These calculated values have been blurred a little, so none is exact

* zinc-blende GaP, complex of Zn at a Ga site and substitutional Zn on the Ga sublattice: approximate HSE06 binding energy (positive if they attract) (Zn_Ga(-1) + Zn_Ga(-1) → Zn_Ga–Zn_Ga(-2)) -0.31 eV
* monoclinic HfO2, zirconium at a hafnium site beside an Y_Hf substitution: approximate HSE06 (remark: the host may rearrange around Y_Hf(+1)) binding energy when E_F lies at the host's own trapped hole's level -0.1 eV
* 2H-AlN, substitutional Zr on the Al site and Ti on the Al sublattice on neighbouring sites: approximate HSE06 +1/0 ionization level above the VBM 4.27 eV
* zinc-blende CdTe, P_Te-V_Cd pair: approximate HSE06 (remark: P_Te–v_Cd can rearrange into a lower defect) binding energy (positive if they attract) (Fermi level at the conduction band's bottom) -0.63 eV
* 3C-SiC, complex of carbon replacing a silicon atom and a missing silicon atom: approximate HSE06 (remark: C_Si–v_Si can rearrange into a lower defect; v_Si can rearrange into a lower defect) Fermi-level-dependent binding energy at the conduction band's bottom 0.13 eV
* wurtzite BeO, F interstitial with charge +1: approximate HSE06 (remark: At the highest saddle the closed shell isn't the lowest electronic state) migration barrier (in all three dimensions) 2.75 eV
* α-Al2O3, Mg on Al's site next to Si on Al's site: approximate HSE06 +1/0 thermodynamic level (from VBM) 0.57 eV
* hexagonal GaN, C on N's site next to Mg on Ga's site: approximate HSE06 +4/+2 level relative to the VBM 0.88 eV
* zinc-blende GaAs, N_As-H_i pair: approximate HSE06 fixed-charge binding energy for N_As(0) + H_i(+1) + e⁻ → N_As–H_i(0) 1.68 eV
* quartz (SiO2) in P3221, C substituting for O immediately neighbouring a vacancy left by a missing O atom: approximate HSE06 (remark: C_O–v_O(-2) has rearranged away from the named sites) binding energy of the -2 complex 1.33 eV
* beta-Ga2O3 in C2/m, Be_Ga-Mg_Ga pair: approximate HSE06 (remark: the host may rearrange around Be_Ga–Mg_Ga(+1)) binding energy (positive if they attract) (Be_Ga(+1) + Mg_Ga(0) → Be_Ga–Mg_Ga(+1)) 0.86 eV
* monoclinic ZrO2, single C atom replacing O immediately neighbouring Ga on the Zr sublattice: approximate HSE06 +1/-3 thermodynamic level (from VBM) 2.89 eV
* diamond cubic Si in Fd-3m, nearest-neighbour configuration of As at a site normally held by Si and an extra F atom between lattice sites: approximate HSE06 pair binding energy for a Fermi level at mid-gap 0.42 eV
* HfZrO4 in Pc, Mg at a site normally held by Hf adjacent to N at a site normally held by O, an ordered alloy: approximate HSE06 (remark: the host may rearrange around Mg_Hf–N_O(0); the host may rearrange around Mg_Hf(0)) binding energy, neutral complex from neutral partners 3.31 eV
* α-quartz GeO2, Hf-on-Ge substitution with a single Ge vacancy as its nearest neighbour: approximate HSE06 (remark: v_Ge can rearrange into a lower defect) binding energy (attraction positive) for Hf_Ge(0) + v_Ge(-1) → Hf_Ge–v_Ge(-1) 2.64 eV
* CaF2, 0 state of interstitial He, fluorite-type: approximate r2SCAN migration barrier (in all three dimensions) 1.4 eV